ML-r2SCAN+U and HSE06 predicts that Li₅MnNi₄O₁₀ (No. 2) has a static k value of 15.
ML-r2SCAN+rVV10 predicts that amorphous Si47La23Ca23Al7 oxynitride with 21% N (remark: a learned potential made the glass) has a Young's modulus of 90 GPa.
ML-r2SCAN+rVV10 with HSE06 band edges predicts that I-42m Cu2ZnSiTe4(001) on Immm LiC(011) has a valence band offset Ev(Cu₂ZnSiTe₄) − Ev(LiC) of 2.7 eV.
ML-DFT-r2SCAN predicts that the (110) surface of Cr2Rh9Cu (P4/mmm) has an E_surf of 2.4 J m-2.
ML-r2SCAN+rVV10 predicts that Pnma Ru2Si(001) on F-43m AlSb(110) (remark: this method failed a lab check) has a work of separation W_sep of 2.4 J m-2.
ML-r2SCAN+rVV10 with HSE06 band edges predicts that the rutile-structured MgF₂(100)/Rh(001) interface has an n-SBH of 3.2 eV.
ML-DFT-r2SCAN gives amorphous Hf₁₇.₈Si₁₃.₂Ta₂O₆₇ (remark: a learned potential made the glass) a static dielectric constant of 11.
ML-r2SCAN+rVV10 predicts that the cubic CaS(100)/cubic TaIr₃(110) interface, lattice match 2 (remark: this method failed a lab check) has a work of separation W_sep of 2.0 J m-2.
ML-DFT-r2SCAN gives Pd₂Sn₂Sr(100) (No. 129) a WF of 3.9 eV.
ML-DFT-HSE06 gives NaS₂Tl (No. 33) an estimated bandgap energy of 2.1 eV.
ML-DFT-HSE06 predicts that N on O's site in Pd2O3 (R-3) (remark: further charges may be stable) has a (-1/0) charge transition level above the VBM of 0.7 eV.
an ML model of a learned potential predicts that amorphous Si73Sr27 oxide has a mass density (ρ) of 2.9 g/cm3.